At the ML-r²SCAN level, Sr₁₆Sn₇WO₃₂ [#10] shows a hole effective mass of 12 mₑ.